Calculated results with some random noise added

zircon-type HfSiO₄, Kᵢ diffusion, charge state +1; approximate r²SCAN; migration energy along [0 0 1]: 0.47 eV
zinc-blende GaAs [F4̄3m], nearest-neighbor Mg_{Ga}–N_{As} pair; approximate HSE06; pair binding energy for neutral defects (energy cost of separating the pair): 0.72 eV
HfZrO4 [Pc], La on Hf's site next to Ti on Hf's site, an ordered alloy; approximate HSE06; E_CBM - E(−/2−): 1.15 eV
wurtzite GaN [P6₃mc], nearest-neighbor Ca_{Ga}–Beᵢ pair; approximate HSE06; pair binding energy for Ca_{Ga}⁻ + Beᵢ²⁺ -> (Ca_{Ga}-Beᵢ)⁺ (energy cost of separating the pair): 1.48 eV
diamond cubic Si [Fd3̄m], nearest-neighbor C_{Si}–N_{Si} pair; approximate HSE06; pair binding energy for neutral defects (energy cost of separating the pair): -0.24 eV
monoclinic ZrO₂, nearest-neighbor C_{O}–Hᵢ pair; approximate HSE06 (remark: C_O–H_i(+7) may not be converged; C_O(+6) may not be converged); pair binding energy for C_{O}⁶⁺ + Hᵢ⁺ -> (C_{O}-Hᵢ)⁷⁺ (energy cost of separating the pair): -0.03 eV
rhombohedral AlLaO₃ [R3̄c], nearest-neighbor Sr_{La}–Vac_{O} pair; approximate HSE06; pair binding energy for Sr_{La}⁻ + Vac_{O}²⁺ -> (Sr_{La}-Vac_{O})⁺ (energy cost of separating the pair): 0.48 eV
baddeleyite-type HfO₂, nearest-neighbor Sn_{Hf}–Vac_{O} pair; approximate HSE06; E(−/2−) - E_VBM: 4.9 eV
wurtzite ZnO [P6₃mc], nearest-neighbor N_{O}–N_{O} pair; approximate HSE06 (remark: the host may rearrange around N_O–N_O(+3); the host may rearrange around N_O(+3)); pair binding energy for Fermi energy at the valence band edge (energy cost of separating the pair): 2.07 eV
cubic Y₂O₃, nearest-neighbor Ca_{Y}–Zr_{Y} pair; approximate HSE06; pair binding energy for neutral defects (energy cost of separating the pair): 4.8 eV
zinc-blende ZnSe, Geᵢ diffusion, charge state 0; approximate r²SCAN; 3D migration barrier: 0.79 eV
sinoite (Si₂N₂O), nearest-neighbor B_{Si}–C_{N} pair; approximate HSE06 (remark: B_Si–C_N can rearrange into a lower defect); pair binding energy for Fermi energy at mid-gap (energy cost of separating the pair): -0.34 eV
cubic diamond (C), nearest-neighbor Ge_{C}–Ge_{C} pair; approximate HSE06; pair binding energy for neutral defects (energy cost of separating the pair): -2.94 eV
wurtzite AlN [P6₃mc], nearest-neighbor S_{N}–Nᵢ pair; approximate HSE06 (remark: S_N–N_i(+4) has rearranged away from the named sites; S_N–N_i(+4) may not be converged; the host may rearrange around S_N–N_i(+2)); E(4+/2+) - E_VBM: -0.21 eV
4H-SiC, nearest-neighbor B_{Si}–N_{C} pair; approximate HSE06; pair binding energy for Fermi energy at the conduction band edge (energy cost of separating the pair): 0.99 eV
B1 MgO, nearest-neighbor N_{O}–Sc_{Mg} pair; approximate HSE06; pair binding energy for N_{O}⁰ + Sc_{Mg}⁺ -> (N_{O}-Sc_{Mg})⁺ (energy cost of separating the pair): 0.32 eV
β-Ga2O3 [C2/m], C on O's site next to interstitial Li; approximate HSE06; pair binding energy for C_{O}⁰ + Liᵢ⁺ -> (C_{O}-Liᵢ)⁺ (energy cost of separating the pair): -0.01 eV
ZnGaInO₄ [P2/m], nearest-neighbor Ga_{Zn}–Vac_{In} pair, ordered mixed crystal; approximate HSE06 (remark: Ga_Zn–v_In can rearrange into a lower defect); pair binding energy for Ga_{Zn}⁺ + Vac_{In}²⁻ -> (Ga_{Zn}-Vac_{In})⁻ (energy cost of separating the pair): 0.86 eV
bixbyite Sc₂O₃, Laᵢ diffusion, charge state +3; approximate HSE06; 3D migration barrier: 3.01 eV
rutile GeO₂, Heᵢ diffusion, charge state 0; approximate r²SCAN; migration energy along [0 0 1]: 0.3 eV
c-BN, nearest-neighbor C_{N}–Vac_{N} pair; approximate HSE06 (remark: C_N–v_N can rearrange into a lower defect); donor ionization energy (+/0): 4.78 eV
alpha-quartz SiO₂, nearest-neighbor C_{O}–Cuᵢ pair; approximate HSE06 (remark: the host may rearrange around C_O–Cu_i(-3); C_O–Cu_i(-3) may not be converged; the host may rearrange around Cu_i(-1)); pair binding energy for C_{O}²⁻ + Cuᵢ⁻ -> (C_{O}-Cuᵢ)³⁻ (energy cost of separating the pair): 0.08 eV
hexagonal La2O3 [P-3m1], Al on La's site next to interstitial O; approximate HSE06; pair binding energy for Fermi energy at the conduction band edge (energy cost of separating the pair): 0.05 eV
zinc-blende AlAs, Brᵢ diffusion, charge state +1; approximate HSE06; 3D migration barrier: 1.37 eV
cubic GaSb, nearest-neighbor Zn_{Ga}–Vac_{Ga} pair; approximate HSE06; E(3−/4−) - E_VBM: 0.73 eV